# Surrogate-model predictions

## cubic SrTiO₃(110)/cubic TaN(100)
ML-r2SCAN+rVV10 results
remark: this method failed a lab check
ideal work of separation (W_sep): 1.93 J m⁻²

## R-3m Ba3V2O8(0001) on Fm-3m Mg2Si(111)
ML-r2SCAN+rVV10 results
remark: this method failed a lab check
ideal work of separation (W_sep): 0.70 J m⁻²

## rhombohedral Y₂C(0001)/orthorhombic AgCuS(001)
ML-r2SCAN+rVV10 results
remark: this method failed a lab check
ideal work of separation (W_sep): 3.12 J m⁻²

## Fm-3m Cu(111) on Fm-3m Cu(110)
ML-r2SCAN+rVV10 results
remark: this method failed a lab check
ideal work of separation (W_sep): 3.35 J m⁻²